At the ML-DFT (r2SCAN) level, LiZn2AlS4 [I-4] shows an effective mass of a hole (m*h) of 1.13 m0.

According to ML-DFT (r2SCAN), Ba2PaAmO6 [R-3m, #166] (remark: without LO-TO splitting) has a highest phonon wavenumber at q = 0 (without LO–TO splitting) of 692 cm⁻¹.

At the ML-DFT (r2SCAN) level, β-Ga2O3(001) contacted by tungsten shows an interface energy E_int of 1.69 J/m^2.

At the ML-DFT (r2SCAN) level, amorphous hafnium silicate with a Bi3Ba overlayer (remark: a learned potential made the glass; this method failed a lab check) shows a gate electrode EWF of 3.73 eV.

At the ML-r2SCAN+rVV10 level, hexagonal samarium(0001) on rhombohedral ZnPdF6(0001) (remark: this method failed a lab check) shows a work of separation (WoS) of 6.96 J/m^2.

At the ML-r2SCAN+rVV10 with HSE06 band edges level, tetragonal barium titanate (110) on monoclinic alumina(100) shows a valence band offset (BaTiO3 relative to Al2O3) of -0.57 eV.

According to ML-DFT (r2SCAN), amorphous (La2O3)0.361(ZrO2)0.476(SiO2)0.163 (remark: a learned potential made the glass) has a static dielectric constant of 22.3.

According to ML-r2SCAN+rVV10, W(110) on Sb2O3(100) (valentinite structure) (remark: this method failed a lab check) has an interfacial cleavage energy of 1.04 J/m^2.

At the ML-DFT (r2SCAN) level, the BaSeO3(010) surface [P2_1/m, #11] shows a specific surface energy of 0.37 J/m^2.

At the ML-DFT (r2SCAN) level, the point defect V_Mo^0 in Mo3S4 [P6_3/m, #176] (Mo-rich) shows an E_form of 1.61 eV.

According to ML-DFT (r2SCAN), GeNb3O3Br8F [P1] has an effective mass of a hole (m*h) of 8.5 m0.

According to ML-r2SCAN+rVV10, AgNO2 [Imm2] has a ΔEf of -0.19 eV atom⁻¹.

According to ML-DFT (r2SCAN), amorphous alumina with a MgPb overlayer (remark: a learned potential made the glass; this method failed a lab check) has a gate electrode EWF of 3.48 eV.

According to ML-DFT (r2SCAN), Ba2Au6Ga [P-3m1, #164] has a ΔEf of -0.57 eV atom⁻¹.

According to ML-r2SCAN+rVV10 with HSE06 band edges, the point defect V_S in Bi4Se3S3 [P2_1/m, #11] (in the growth that favours it most) (remark: further charges may be stable) has a defect formation enthalpy with the Fermi energy at midgap of 0.12 eV.

According to ML-DFT (r2SCAN), the indium–gallium anti-site defect pair in GaPd9In2 [P4/mmm, #123] (charge: 0) has a formation energy of a close antisite pair of -0.08 eV.